# Properties predicted by machine learning for possibly hypothetical materials

Formula	Space group	Method	Birefringence Δn at 589 nm
NdZnAsO	R-3m	ML-r2SCAN shifted to the HSE06 gap	0.12